Estimates, from a fitted model

# ML-estimated band gap [eV]; ML-estimated melting temperature [K]
Zn4GeS6Hg0.004Cd0.001 (Cc): 3.09, 1427
Na1 O8 P1 Ta2: 4.35, 1649
Cd1 Cs1 La1 Se3: 2.74, 1361
O4Re: 3.79, 423
Bi1 Cd1 F1 O2 (P2$_1$/m): 3.06, 1193
AlAs$_{0.66}$P$_{0.34}$ (F$\bar{4}$3m): 2.13, 2109
GaCl2.2Br0.8: 5.05, 346
Cs4 S7 Sb2 Zn2 (P2$_1$/c): 2.91, 983
Rb$_2$SnAs$_{0.6}$P$_{1.4}$O$_6$: 3.54, 990
TiCu$_{0.1}$Zn$_{0.9}$O$_3$: 2.93, 1661
Ho2 S5 Sn1: 1.52, 1642
PdSe$_{1.7}$S$_{0.3}$: 0.63, 946
MgAg$_{0.95}$Cd$_{0.05}$P$_3$O$_9$: 5.42, 1099
Cs3Bi0.2Sb1.8Br9: 2.47, 944
Ca1 Sc1 Se3: 1.39, 1539
RbAl2AgSe4: 2.52, 1119